A fitted model's guesses for materials that may not exist (not first-principles results):

- OCu₂Zn (R3̄m, rhombohedral): ML-r2SCAN meta-GGA volume-specific absorption cross-section σ_abs/V of a small sphere in H₂O (400–700 nm) 23 μm²/μm³